Estimates, from a fitted model

For each compound: ML-estimated bandgap [electron volts]; ML-estimated Debye temperature θ_D [K]
Cu2Zn0.74Cd0.26GeS4 2.1, 330
SmHS$_{0.7}$O$_{1.3}$ 3.8, 340
GaSe$_{0.71}$Te$_{0.29}$ 1.8, 202
KGdGeS4 3.3, 225
PbS$_{0.99}$Te$_{0.01}$ 0.39, 190
Ba3F3YS3 3.4, 287
Pr2CoO2Cu2Se2 1.6, 240
WS1.9Se0.1 2.0, 261
BaCuS2 1.5, 267
La$_{0.32}$Bi$_{1.68}$S$_3$ (C2/m) 0.9, 212
O$_9$Pb$_3$Ta$_2$Zn 3.5, 293
Ga$_{0.9}$In$_{0.1}$P 2.2, 420
Cs$_{0.4}$Na$_{0.6}$CeCdSe$_3$ 2.3, 179
NdFe₃(PrO₃)₄ 2.1, 434
CsI$_{0.85}$As$_{0.15}$Cl$_2$ 2.3, 114
Na$_4$Mg$_3$Cu$_6$Ge$_3$Se$_{14}$ 1.9, 228